{"formula": "MgS", "sg": "P6222", "case": "(10-12) surface plane", "xc": "ML-r2SCAN+rVV10", "VBM depth below vacuum [eV]": 5.9}
{"formula": "C10H16O5", "sg": "P1", "case": "(001) surface plane", "xc": "ML-DFT (r2SCAN)", "VBM depth below vacuum [eV]": 5.6}
{"formula": "NaMnCl4", "sg": "P2/c", "case": "(210) surface plane", "xc": "ML-r2SCAN+rVV10", "VBM depth below vacuum [eV]": 7.3}
{"formula": "Fr2Sc4O7", "sg": "P21/c", "case": "(010) surface plane", "xc": "ML-r2SCAN+rVV10", "VBM depth below vacuum [eV]": 3.3}
{"formula": "Rb2SeCl4", "sg": "P4/mmm", "case": "(001) surface plane", "xc": "ML-DFT (r2SCAN)", "VBM depth below vacuum [eV]": 5.1}
{"formula": "As2MoO8", "sg": "Cm", "case": "(010) surface plane", "xc": "ML-DFT (r2SCAN)", "VBM depth below vacuum [eV]": 8.2}
{"formula": "NaPN2", "sg": "R-3m", "case": "(10-14) surface plane", "xc": "ML-DFT (r2SCAN)", "VBM depth below vacuum [eV]": 4.5}
{"formula": "C4H6N2O7SSr", "sg": "P-1", "case": "(110) surface", "xc": "ML-r2SCAN+rVV10", "VBM depth below vacuum [eV]": 6.4}